ML-r2SCAN with HSE06 band edges gives F on O's site in BaLa2O4 [Fd-3m] (in the growth that favours it most) (remark: further charges may be stable) a formation energy with the Fermi level at midgap of -1.11 eV.